Task: estimate the ML-HSE06 + SOC result for the junction between GaAs and Ga0.5625Al0.4375As, coherently strained to (001)-oriented GaAs0.8125P0.1875 (remark: this method failed a lab check).
Answer: band offset CBM(Al0.4375Ga0.5625As) − CBM(GaAs) 0.31 eV

Q: What does ML-HSE06 + SOC give for In0.8125Ga0.1875As0.6875P0.3125/Zn0.125Mg0.875S0.9375Te0.0625 on GaAs(110) (remark: this method failed a lab check)?
A: The band offset CBM(Zn0.125Mg0.875S0.9375Te0.0625) − CBM(In0.8125Ga0.1875As0.6875P0.3125) is 0.85 eV.

Task: estimate the ML-HSE06 + SOC result for the junction between CdS0.4375Se0.4375Te0.125 and Cd0.0625Zn0.9375Te, coherently strained to (110)-oriented GaSb (remark: this method failed a lab check).
Answer: band offset CBM(Zn0.9375Cd0.0625Te) − CBM(CdS0.4375Se0.4375Te0.125) 1.28 eV

Q: What does ML-HSE06 + SOC give for the junction between Ga0.5In0.5P and AlP0.5As0.5, coherently strained to (110)-oriented GaAs (remark: this method failed a lab check)?
A: The band offset CBM(AlAs0.5P0.5) − CBM(In0.5Ga0.5P) is -0.19 eV.

Task: estimate the ML-HSE06 + SOC result for the junction between Ga0.625In0.375As and GaP0.625As0.375, coherently strained to (110)-oriented AlP (remark: this method failed a lab check).
Answer: band offset CBM(GaAs0.375P0.625) − CBM(In0.375Ga0.625As) 0.61 eV

Q: What does ML-HSE06 + SOC give for the junction between In0.25Al0.75As0.3125P0.6875 and Al0.5In0.5P, coherently strained to (110)-oriented InP (remark: this method failed a lab check)?
A: The band offset CBM(In0.5Al0.5P) − CBM(In0.25Al0.75As0.3125P0.6875) is 0.03 eV.

Task: estimate the ML-HSE06 + SOC result for InP/MgS0.0625Se0.9375 on Al0.0625Ga0.9375Sb(001) (remark: this method failed a lab check).
Answer: band offset CBM(MgS0.0625Se0.9375) − CBM(InP) 0.92 eV

Q: What does ML-HSE06 + SOC give for the junction between In0.125Ga0.875As0.0625Sb0.9375 and GaP0.875As0.125, coherently strained to (001)-oriented Al0.3125Ga0.6875P (remark: this method failed a lab check)?
A: The band offset CBM(GaAs0.125P0.875) − CBM(In0.125Ga0.875As0.0625Sb0.9375) is 0.49 eV.

Task: estimate the ML-HSE06 + SOC result for the junction between Ga0.6875Al0.3125As0.75Sb0.25 and GaSb0.4375As0.5625, coherently strained to (001)-oriented GaAs (remark: this method failed a lab check).
Answer: band offset CBM(GaAs0.5625Sb0.4375) − CBM(Ga0.6875Al0.3125As0.75Sb0.25) -0.13 eV

Task: estimate the ML-HSE06 + SOC result for the junction between Zn0.625Mg0.375O and Al0.8125In0.1875N, coherently strained to (0001)-oriented Mg0.375Zn0.625O (remark: this method failed a lab check).
Answer: band offset CBM(In0.1875Al0.8125N) − CBM(Mg0.375Zn0.625O) 0.16 eV

Q: What does ML-HSE06 + SOC give for GaAs0.4375Sb0.5625/GaAs0.5Sb0.5 on InP(001) (remark: this method failed a lab check)?
A: The band offset CBM(GaAs0.5Sb0.5) − CBM(GaAs0.4375Sb0.5625) is -0.03 eV.

Q: What does ML-HSE06 + SOC give for the junction between Al0.25In0.75As and GaSb0.9375As0.0625, coherently strained to (001)-oriented InAs (remark: this method failed a lab check)?
A: The band offset CBM(GaAs0.0625Sb0.9375) − CBM(In0.75Al0.25As) is 0.51 eV.

Q: What does ML-HSE06 + SOC give for In0.625Al0.1875Ga0.1875As/In0.3125Al0.375Ga0.3125As on InAs(001) (remark: this method failed a lab check)?
A: The band offset CBM(In0.3125Al0.375Ga0.3125As) − CBM(In0.625Al0.1875Ga0.1875As) is 0.25 eV.

Task: estimate the ML-HSE06 + SOC result for the junction between InAs and In0.5625Ga0.4375As0.8125Sb0.1875, coherently strained to (001)-oriented AlAs0.5Sb0.5 (remark: this method failed a lab check).
Answer: band offset CBM(In0.5625Ga0.4375As0.8125Sb0.1875) − CBM(InAs) 0.18 eV

Task: estimate the ML-HSE06 + SOC result for the junction between Hg0.1875Cd0.8125S0.0625Te0.9375 and Hg0.625Zn0.3125Cd0.0625Te, coherently strained to (001)-oriented Hg0.1875Mg0.8125Te (remark: this method failed a lab check).
Answer: band offset CBM(Hg0.625Zn0.3125Cd0.0625Te) − CBM(Hg0.1875Cd0.8125S0.0625Te0.9375) -0.30 eV

Q: What does ML-HSE06 + SOC give for the junction between Ga0.3125Al0.6875As and Ga0.25Al0.75As, coherently strained to (110)-oriented In0.125Al0.875As (remark: this method failed a lab check)?
A: The band offset CBM(Al0.75Ga0.25As) − CBM(Al0.6875Ga0.3125As) is -0.04 eV.

Task: estimate the ML-HSE06 + SOC result for the junction between Al0.5625In0.4375As and In0.25Al0.3125Ga0.4375Sb, coherently strained to (001)-oriented GaSb (remark: this method failed a lab check).
Answer: band offset CBM(In0.25Al0.3125Ga0.4375Sb) − CBM(In0.4375Al0.5625As) 0.51 eV

Q: What does ML-HSE06 + SOC give for the junction between Al0.75In0.25P and Zn0.875Cd0.125S0.5Se0.375Te0.125, coherently strained to (001)-oriented Si0.375Ge0.625 (remark: this method failed a lab check)?
A: The band offset CBM(Zn0.875Cd0.125S0.5Se0.375Te0.125) − CBM(In0.25Al0.75P) is 0.05 eV.

Task: estimate the ML-HSE06 + SOC result for the junction between Ga0.4375In0.5625As and InP, coherently strained to (110)-oriented Al0.5625Ga0.4375As (remark: this method failed a lab check).
Answer: band offset CBM(InP) − CBM(In0.5625Ga0.4375As) 0.21 eV

Q: What does ML-HSE06 + SOC give for the junction between MgS and Hg0.1875Zn0.8125Se0.625Te0.375, coherently strained to (110)-oriented Ge (remark: this method failed a lab check)?
A: The band offset CBM(Hg0.1875Zn0.8125Se0.625Te0.375) − CBM(MgS) is -0.76 eV.

Task: estimate the ML-HSE06 + SOC result for the junction between Ga0.8125In0.1875As and Al0.75In0.25P, coherently strained to (001)-oriented In0.5Ga0.5P (remark: this method failed a lab check).
Answer: band offset CBM(In0.25Al0.75P) − CBM(In0.1875Ga0.8125As) 0.14 eV

Task: estimate the ML-HSE06 + SOC result for Al0.1875Ga0.8125As0.75P0.25/ZnSe0.6875Te0.3125 on GaAs(001) (remark: this method failed a lab check).
Answer: band offset CBM(ZnSe0.6875Te0.3125) − CBM(Al0.1875Ga0.8125As0.75P0.25) -0.06 eV

Task: estimate the ML-HSE06 + SOC result for the junction between GaP0.625As0.375 and InP, coherently strained to (001)-oriented GaAs (remark: this method failed a lab check).
Answer: band offset CBM(InP) − CBM(GaAs0.375P0.625) -0.37 eV

Q: What does ML-HSE06 + SOC give for the junction between Cd0.5Hg0.5S and In0.1875Ga0.8125As0.3125P0.6875, coherently strained to (110)-oriented InP (remark: this method failed a lab check)?
A: The band offset CBM(In0.1875Ga0.8125As0.3125P0.6875) − CBM(Hg0.5Cd0.5S) is 0.59 eV.